Approximate values from a learned model for real and hypothetical materials.

barium iron tantalate in #225 / ML-r2SCAN+U / effective mass (holes): 1.52 mₑ
iridium contact to aluminum nitride (10-10) / ML-r2SCAN / interfacial energy σ: 3.04 J/m²
copper (110) with a Ca2AsI (10-14) overlayer, fit 2 / ML-r2SCAN+rVV10 (remark: this method failed a lab check) / work of separation W_sep: 1.41 J/m²
Sc6In2Bi in Fm-3m, (110) surface / ML-r2SCAN / vacuum work function: 3.50 eV
amorphous Ge16Sb69Te15 / ML-r2SCAN+D3 (remark: a learned potential made the glass) / formation energy per atom: 0.04 eV per atom
Te2Au3Se2N3 in #63 / ML-r2SCAN / Drude plasma energy ħΩ_p: 2.08 eV
Zr3Nb/a-SiO2 interface / ML-r2SCAN (remark: a learned potential made the glass; this method failed a lab check) / EWF: 3.68 eV
half-Heusler yttrium platinum antimonide, Te incorporated on the Sb sublattice (TeSb) / ML-HSE06 (remark: further charges may be stable) / trap level Et − Ev (0/1-): 0.88 eV
Ag2CdSnS4 in Pmn21, Ag migration by the vacancy mechanism, charge: 1, path: the easiest / ML-HSE06 on a learned potential's paths / migration barrier: 0.64 eV
amorphous Ge0.7Ta0.3O2.15 on GaN / ML-r2SCAN with hybrid band edges (remark: a learned potential made the glass; this method failed a lab check) / CBO (Ge0.7Ta0.3O2.15 − GaN): 1.40 eV
Nb3Pt contact to 3C-SiC (110) / ML-r2SCAN with HSE06 band edges (remark: this method failed a lab check) / Schottky barrier height for electrons: 0.45 eV
Au9Pd2CuCo9 in #62 / ML-r2SCAN+rVV10 / shear modulus: 47.9 GPa
Bi3Ru2CoHf3 (001) surface in #62 / ML-r2SCAN / specific surface energy: 0.85 J/m²
amorphous Si16Se13Te71 / ML-r2SCAN+rVV10 (remark: a learned potential made the glass) / mass density (ρ): 4.93 g/cm^3
In0.375Al0.1875Ga0.4375As0.5625Sb0.4375/AlAs on In0.875Al0.125As(001) / ML-HSE06+SOC (remark: this method failed a lab check) / VBO (In0.375Al0.1875Ga0.4375As0.5625Sb0.4375 − AlAs): 0.54 eV
molybdenum (111) contact to monolayer tungsten disulfide / ML-r2SCAN+rVV10 / unrelaxed work of separation W_sep: 1.58 J/m²